Crystal; Space group; Functional; Hole effective mass m_h* [m_e]
KLu2TlSe4; I-4; ML-r2SCAN+rVV10; 0.62
FrLaF6; Ia-3; ML-r2SCAN; 11.0
AgF4Ni; C2/m, no. 12; ML-r2SCAN+U; 3.4
In2S5Si; P1, no. 1; ML-r2SCAN+rVV10; 1.94
Ac2K3LaS6; C2/m, no. 12; ML-r2SCAN+rVV10; 2.17
Cl4CsGeRb; I4mm, no. 107; ML-r2SCAN+rVV10; 0.194
PuH2Cl6; Pma2; ML-r2SCAN+rVV10; 7.2
Ac2K3S6U; C2/m, no. 12; ML-r2SCAN+rVV10; 19.3
O24VZr11; P1, no. 1; ML-r2SCAN+U; 22.8
BaBr4Cl4Ga2; P1, no. 1; ML-r2SCAN+rVV10; 5.2
BaRbS4V; P2_1/m, no. 11; ML-r2SCAN+rVV10; 1.40
GeMnNa2Se4; I-4, no. 82; ML-r2SCAN+rVV10; 3.00
Bi2Mg6O9; P-1, no. 2; ML-r2SCAN; 1.45
Na2CaCeCl8; P-1; ML-r2SCAN+rVV10; 5.5
Na2MgMnCl6; R3; ML-r2SCAN+U+rVV10; 8.4
Cd2CoO4; Fd-3m, no. 227; ML-r2SCAN+U; 2.53